# Neural-network predictions (not calculations)

Calculations on AlPt5Si(112) (P4/mmm) with ML-r2SCAN yield a work function of 5.25 eV.

Calculations on CoPd2S4(112) (Imma) with ML-r2SCAN yield a work function of 5.42 eV.

Calculations on Ti4V2Sn2MoW3(010) (Pmc2_1) with ML-r2SCAN yield a work function of 4.33 eV.

With ML-PBEsol, we obtain for Mo9Ge(111) (P-1) a work function of 4.23 eV.

Calculations on TiSn(114) (I4_1/amd) with ML-r2SCAN yield a work function of 4.18 eV.

Calculations on NbSb(121) (P4/n) with ML-r2SCAN yield a work function of 4.51 eV.

Calculations on In2BiS(10-14) (R-3m) with ML-r2SCAN yield a work function of 4.19 eV.

Calculations on the (110) surface of YBi (Fm-3m) with ML-r2SCAN yield a work function of 3.98 eV.

Calculations on Ac2MgSn(331) (Fm-3m) with ML-PBEsol yield a work function of 3.10 eV.

Calculations on the (11-20) surface of Nb3V2W3 (R3m) with ML-r2SCAN yield a work function of 4.67 eV.

Calculations on the (001) surface of SrRh2Sb2 (C2/m) with ML-r2SCAN yield a work function of 2.32 eV.

With ML-r2SCAN, we obtain for Hf2Pd3Ga(11-20) (P-3m1) a work function of 4.16 eV.

With ML-r2SCAN, we obtain for the (10-11) surface of Y2RuIr3 (R-3m) a work function of 3.03 eV.

With ML-r2SCAN, we obtain for GaTi3Te3(001) (P2_1/m) a work function of 4.69 eV.

With ML-r2SCAN, we obtain for CaPdP(100) (P2_1/c) a work function of 2.48 eV.

Calculations on the (112) surface of LiSnSb (P4/nmm) with ML-r2SCAN yield a work function of 4.06 eV.